# ML estimates for known or invented materials (not simulated directly)

Calculations on the (110) surface of Cu4Zn8In [I4/mmm] with ML-r2SCAN yield a work function φ of 4.3 eV.